Rough figures, taken from calculations and perturbed at random.

Checked the approximate HSE06 VBO (Si0.5Ge0.5 relative to Si) for the Si0.5Ge0.5-on-Si(001) heterojunction (remark: the alloy is an ordered stand-in) and got 0.38 eV.
System: a Sc-for-Hf substitution next to a Sr-for-Hf substitution in monoclinic HfO2 (P2_1/c) (remark: the host may rearrange around Sc_Hf–Sr_Hf(-1); the host may rearrange around Sr_Hf(0)); functional: approximate r2SCAN; pair binding energy (Sc_Hf[-1] + Sr_Hf[0] ⇌ (Sc_Hf–Sr_Hf)[-1], isolated defects minus complex): 0.41 eV.
Note that the approximate r2SCAN with HSE06 band edges p-SBH for YSb on GaN(0001) (remark: this method failed its lab check) is about 2.4 eV.
Going by approximate HSE06 + spin-orbit coupling, the CBO (ZnS0.5Te0.5 relative to Ge) for the Ge–ZnSTe (50% Te) heterointerface on Ge(110) (remark: this method failed a lab check: barrier for electrons) should be about 0.2 eV.
Checked the approximate r2SCAN+rVV10 with HSE06 band edges p-SBH for cubic NbRuSb(100) with a tetragonal YSi2(001) overlayer (remark: this method failed a lab check: a barrier's change between two metals on one substrate) and got about 0.45 eV.
We report the approximate HSE06 (-1/0) defect level below the bottom of the conduction band for N on the O site in sinoite (Si2N2O) as 4.87 eV.
In the case of the interface between In0.5Al0.5P and the In0.5Ga0.5P(001) substrate, the CBO (In0.5Al0.5P relative to In0.5Ga0.5P) from approximate r2SCAN is about 0.28 eV.
The pair binding energy (Fermi level at the host's own trapped hole's level, isolated defects minus complex) for P on Ge's site next to Si on Ge's site in α-quartz GeO2 (P3121), according to approximate HSE06, is about 0.2 eV.
If approximate HSE06 is used for a Si-for-Al substitution next to a Si-for-Al substitution in wurtzite AlN (P6_3mc), the resulting pair binding energy (neutral defects, isolated defects minus complex) is about 0.8 eV.
Question: For rhombohedral LiCoO2(0001) with a trigonal MgAl2C2(0001) overlayer, what is the CBO (MgAl2C2 relative to LiCoO2) in approximate r2SCAN+rVV10 with HSE06 band edges? Answer: about -0.64 eV.
What does approximate PBE0 give for the metastable (+2/+3) defect level above the top of the valence band of a N-for-O substitution next to a Ti-for-Hf substitution in monoclinic HfZrO4 (Pc, an ordered alloy)? 2.61 eV.
For a system consisting of AlGaN2(10-10) contacted by AuGa (remark: this method failed its lab check), the approximate r2SCAN with HSE06 band edges p-SBH is about 2.54 eV.
Going by approximate r2SCAN, the monovacancy formation energy for migration of the Al_Ag–V_Ag pair in fcc Ag (Fm-3m) should be about 0.93 eV.
